Estimated by a model fitted to DFT

ML-predicted HSE run on wurtzite AlN [P63mc], Li on Al's site next to P on N's site finished: binding energy (positive if they attract) (between neutral defects) = 2.47 eV
estimated HSE run on theta-Al2O3 [C2/m], Ag on Al's site next to C on Al's site finished: binding energy (positive if they attract) (Ag_Al(-2) + C_Al(+1) → Ag_Al–C_Al(-1)) = 1.74 eV
ML-HSE run on rutile SnO2 [P42/mnm], Sc on Sn's site next to a vacancy of Sn finished: binding energy (positive if they attract) (Fermi level at the valence band's top) = 2.1 eV
surrogate HSE run on gallium nitride, nearest-neighbor Be_i–V_N pair finished: binding energy (positive if they attract) (between neutral defects) = 2.69 eV